{"compound": "glassy 60SiO₂·21CaO·11ZnO·8ZrO₂", "method": "ML-r2SCAN+rVV10", "remark": "a learned potential made the glass", "Young's modulus [GPa]": 72}
{"compound": "melt-quenched amorphous Fe₄₄Co₄₃B₁₃", "method": "ML-r²SCAN", "remark": "a learned potential made the glass; the modulus is about 15% above a fully relaxed glass's", "Young's modulus [GPa]": 165}